# Estimates from a network trained on simulations for known or invented materials (not first-principles results)

compound	space group	system	functional	result
Cu2HgSiTeS3	No. 8	-	ML-DFT-r2SCAN	mean lattice thermal conductivity with one isotope of each element at 300 K by the Boltzmann equation in r2SCAN 1.1 W/(m K)
Cu2ZnBr4	No. 121	temperature: 300	ML-r²SCAN+rVV10	mean lattice thermal conductivity with one isotope of each element at 300 K by the Boltzmann equation in r2SCAN 1.2 W/(m K)
Pd3PbO8	C2	temperature: 300	ML-DFT-r2SCAN	mean lattice thermal conductivity with one isotope of each element at 300 K by the Boltzmann equation in r2SCAN 21 W/(m K)
Lu4HfTi3O14	Cc	at 300 K	ML-r²SCAN+U	isotopically pure lattice thermal conductivity 1.9 W/(m K)
YScGe2O7	No. 5	300 K	ML-DFT-r2SCAN	isotopically pure lattice thermal conductivity 4 W/(m K)
Mg5Ge3O11	No. 13	300 K	ML-DFT-r2SCAN	isotopically pure lattice thermal conductivity 9 W/(m K)
MgSb2	No. 33	temperature: 300	ML-r²SCAN+rVV10	mean lattice thermal conductivity with one isotope of each element at 300 K by the Boltzmann equation in r2SCAN 4 W/(m K)
Mg3B6C8	No. 4	300 K	ML-DFT-r2SCAN	isotopically pure lattice thermal conductivity 27 W/(m K)